{"formula": "ML GaTe on a NiSi₂ (110) electrode", "xc": "ML-r2SCAN+rVV10 with HSE06 band edges", "remark": "this method failed a lab check", "n-SBH [eV]": 0.86}
{"formula": "ML PtTe₂ on a Mg (10-10) electrode", "xc": "ML-r2SCAN+rVV10 with HSE06 band edges", "remark": "this method failed a lab check", "n-SBH [eV]": 0.81}
{"formula": "ML MoSSe (Se side down) on an In (101) electrode", "xc": "ML-r2SCAN+rVV10 with HSE06 band edges", "remark": "this method failed a lab check", "n-SBH [eV]": 0.55}
{"formula": "monolayer MoSe2 on Ag(100)", "xc": "ML-r2SCAN+rVV10 with HSE06 band edges", "remark": "this method failed a lab check", "n-SBH [eV]": 0.53}
{"formula": "ML GaTe on a Cd (0001) electrode", "xc": "ML-r2SCAN+rVV10 with HSE06 band edges", "remark": "this method failed a lab check", "n-SBH [eV]": 0.36}
{"formula": "ML α-In₂Se₃ (tetrahedral In down) on a CoSi₂ (111) electrode", "xc": "ML-r2SCAN+rVV10 with HSE06 band edges", "remark": "this method failed a lab check", "n-SBH [eV]": 0.77}
{"formula": "monolayer arsenene on TiTe2", "xc": "ML-r2SCAN+rVV10 with HSE06 band edges", "remark": "this method failed a lab check", "n-SBH [eV]": 1.31}
{"formula": "ML Sb₂Te₃ on a Pd (111) electrode", "xc": "ML-r2SCAN+rVV10 with HSE06 band edges", "remark": "this method failed a lab check", "n-SBH [eV]": 0.02}
{"formula": "monolayer ZrSe3 on NbS2", "xc": "ML-r2SCAN+rVV10 with HSE06 band edges", "remark": "this method failed a lab check", "n-SBH [eV]": 1.13}
{"formula": "ML GeS on a NiAl (110) electrode", "xc": "ML-r2SCAN+rVV10 with HSE06 band edges", "remark": "this method failed a lab check", "n-SBH [eV]": 1.15}
{"formula": "monolayer SnSe on Ir(111)", "xc": "ML-r2SCAN+rVV10 with HSE06 band edges", "remark": "this method failed a lab check", "n-SBH [eV]": 0.77}
{"formula": "ML α-In₂Se₃ (tetrahedral In down) on a PtTe₂ electrode", "xc": "ML-r2SCAN+rVV10 with HSE06 band edges", "remark": "this method failed a lab check", "n-SBH [eV]": 0.39}
{"formula": "monolayer phosphorene on Pt3Sn(111)", "xc": "ML-r2SCAN+rVV10 with HSE06 band edges", "remark": "this method failed a lab check", "n-SBH [eV]": 0.44}
{"formula": "ML SnS on a Ga (010) electrode", "xc": "ML-r2SCAN+rVV10 with HSE06 band edges", "remark": "this method failed a lab check", "n-SBH [eV]": 0.89}
{"formula": "monolayer arsenene on Nb(110)", "xc": "ML-r2SCAN+rVV10 with HSE06 band edges", "remark": "this method failed a lab check", "n-SBH [eV]": 0.86}
{"formula": "ML BiOBr on a Ru (10-10) electrode", "xc": "ML-r2SCAN+rVV10 with HSE06 band edges", "remark": "this method failed a lab check", "n-SBH [eV]": -0.45}